ML estimates:

| formula | theory | unrelaxed work of separation [J/m²] |
|---|---|---|
| monolayer SnSe on ZrTe2 | ML-r2SCAN+rVV10 | 0.34 |